Machine-learning estimates for materials that may not exist (not calculations):

trigonal Ba4F13GaHg2 (space group P-3m1) by ML-r2SCAN -> hole mass 4.4 m_e
In0.125Al0.875As0.0625P0.9375/AlAs1−xPx (x = 0.6875) grown on GaAs(001) by ML-HSE06+SOC (remark: this method failed a lab check) -> hole barrier from the first layer into the second -0.06 eV
single-layer Sb2Te3/PtTe by ML-r2SCAN+rVV10 -> unrelaxed work of separation 0.34 J/m²
tetragonal Al8In2Nb14O23 (space group P4/mmm) by ML-PBEsol -> formation energy -2.34 eV per atom
ThCr2Si2-type Co2NpSi2 by ML-LDA -> predicted band gap 0.00 eV
P63/mmc Ti3Al(0001) on Pnma CuSbS2(001) by ML-r2SCAN+rVV10 (remark: this method failed a lab check) -> work of separation 3.11 J/m²
orthorhombic K2NaO3Sc (space group Cmme) by ML-r2SCAN -> shear modulus 24.0 GPa
In3Zr on amorphous SiO2 by ML-r2SCAN (remark: a learned potential made the glass; this method failed a lab check) -> effective work function 4.13 eV
FeTlCO (space group P63mc), Fe on Tl's site, in the growth that favours it most by ML-r2SCAN with HSE06 band edges (remark: further charges may be stable) -> formation energy with Fermi level in mid gap 1.99 eV
Mo (110)/BaO-terminated BaZrO3 (001) by ML-r2SCAN+rVV10 with HSE06 band edges -> electron barrier 1.01 eV
Sr2Ge (010) (Pnma)/Pr2O2Te (103) (I4/mmm) by ML-r2SCAN+rVV10 (remark: this method failed a lab check) -> work of separation 0.96 J/m²
(116) tetragonal AlBi3Hf2 surface (space group P-4m2) by ML-r2SCAN -> work function 4.26 eV
amorphous titanium-nickel-boron (40 at.% Ti, 37 at.% Ni and 23 at.% B) by ML-r2SCAN (remark: a learned potential made the glass) -> density 6.17 g/cm³
monoclinic BKO8P2Pb (space group Cc) by ML-r2SCAN -> shear modulus 28.6 GPa
orthorhombic MgO2Zn (space group Pmc21), migration of the Mg vacancy, ion charge: 2, path: the easiest by ML-HSE06 on a learned potential's paths -> migration barrier 1.21 eV
glassy Si27Sr9.5O63.5 by an ML model of a learned potential -> density 2.86 g/cm³
(100) tetragonal CaO2Zn2 surface (space group I41/amd) by ML-r2SCAN+rVV10 -> ionization energy 3.93 eV
Sc2MgPd4Zn3 (space group P4/nmm) by ML-r2SCAN -> formation energy -0.65 eV per atom
NiAl (110)/BP (110) by ML-r2SCAN+rVV10 with HSE06 band edges -> electron barrier 1.27 eV
hexagonal Bi5La3Sr (space group P63/mcm) by ML-r2SCAN+rVV10 (remark: without LO-TO splitting) -> highest zone-center phonon 145 cm⁻¹
rhombohedral Br6CaRb4 (space group R-3c) by ML-r2SCAN+rVV10 -> formation energy -2.10 eV per atom
(103) tetragonal CuMnPd surface (space group P4/mmm) by ML-r2SCAN -> surface energy 1.67 J/m²
CuCl (110) (F-43m)/BiVO4 (010) (Pbcn) by ML-r2SCAN+rVV10 (remark: this method failed a lab check) -> work of separation 0.44 J/m²
monoclinic B2MnO5Sr (space group P21/c) by ML-r2SCAN+U and HSE06 -> static dielectric constant 8.4
triclinic Ni(ClO3)2·4H2O (space group P-1) by ML-r2SCAN+U+rVV10 -> hole mass 10.7 m_e
Ba4In6O13 (space group Iba2), interstitial Zn by an ML model of the study of a defect (r2SCAN, against HSE06's band edges) (remark: further charges may be stable) -> defect's formation energy in mid-gap, under the growth that favours it 0.35 eV
(010) orthorhombic GeMg2Pt3 surface (space group Cmmm) by ML-r2SCAN -> surface energy 1.08 J/m²
(201) tetragonal Al2Ba4S5Te2 surface (space group P4/mbm) by ML-r2SCAN -> surface energy 0.52 J/m²
orthorhombic BaMg2O7Si2 (space group Pnma) by ML-r2SCAN, quasi-harmonic to first order -> mean linear thermal expansion at 300 K by r2SCAN 11.2 10⁻⁶/K
CsKHfSe3 (space group C2/c), (110) surface, from the bulk band edges by ML-r2SCAN+rVV10 -> ionization energy 4.14 eV
tetragonal Be4CdPt5 (space group P4/mmm) by ML-r2SCAN, quasi-harmonic to first order -> mean linear thermal expansion at 300 K by r2SCAN 10.1 10⁻⁶/K
Cu(111) on LaInO3(010) (orthorhombic perovskite structure) by ML-r2SCAN+rVV10 with HSE06 band edges -> electron barrier 2.10 eV